# Surrogate-model predictions for real and hypothetical materials (not calculations)

We ran ML-HSE06 on Cs9K3Ti4O4F20 (I4mm) and found that its predicted Eg is 5.31 eV. When CaNi2Pd5Au5 (P-6) is calculated with ML-r2SCAN, the room-temperature resistivity is 15.3 μΩ·cm. We ran ML-r2SCAN with HSE06's shift on amorphous W29Se56As15 (remark: a learned potential made the glass; this method failed a lab check) and found that its predicted optical band gap Eg from the Tauc plot is 1.81 eV. When bilayer Sb2CS2 is calculated with ML-r2SCAN+rVV10 (remark: this method failed a lab check), the work of separation is 0.320 J m-2. When amorphous Si56Ti34Pb10 oxide is calculated with ML-r2SCAN+rVV10 (remark: a learned potential made the glass), the ΔE_form is -2.97 eV atom⁻¹. We ran ML-DD-RSH-CAM on a missing Zn atom (V_Zn) in CaZn15S16 (Pm) (remark: further charges may be stable) and found that its (0/1−) level relative to the valence band maximum is 1.29 eV. We ran ML-r2SCAN+rVV10 with HSE06 band edges on cubic LuNiSb(100) on a tetragonal MgH2(100) substrate and found that its hole barrier from LuNiSb into MgH2 is 3.58 eV. We ran ML-r2SCAN on the (10-1) surface of TaNb2C2 (C2/c) and found that its specific surface energy is 2.23 J m-2. When Ba6Ti2Al23Ni5 (Immm) is calculated with ML-r2SCAN, the E_form is -0.32 eV atom⁻¹. When Na3VO4 (trisodium vanadate) (Pmn2_1) is calculated with ML-r2SCAN+rVV10, the bulk modulus K is 50.4 GPa. When the Al–Ti exchange defect in Al4TiO8 (C2/m) (charge: 0) is calculated with ML-r2SCAN, the site-exchange energy for two neighboring atoms is 0.25 eV. We ran ML-r2SCAN+rVV10 on Ba2Sc2S5 (C2/c) and found that its modulus of rigidity (G) is 25.1 GPa. We ran ML-HSE06 with spin–orbit coupling on the junction between GaAs0.875P0.125 and In0.0625Al0.9375As, pseudomorphic on GaAs0.5P0.5(001) (remark: this method failed a lab check) and found that its hole barrier from GaAs0.875P0.125 into In0.0625Al0.9375As is 0.44 eV. We ran ML-LDA on Ba8Sc12AlSi21Sn18 (Amm2) and found that its bulk modulus K is 68 GPa. When a neutral missing Ge atom (V_Ge) in FMnGe (P-62m) (Ge-rich) is calculated with ML-r2SCAN, the defect formation energy is 0.10 eV. We ran ML-r2SCAN+rVV10 on the (001) face of HfMnN (P4/nmm) and found that its specific surface energy is 1.77 J m-2.